Values estimated by a neural network for real and hypothetical materials.

the InPdDy (10-10) surface (No. 189) was studied in ML-DFT (r2SCAN), where its average surface stress (fxx + fyy)/2 (positive in tension) equals 0.92 N/m.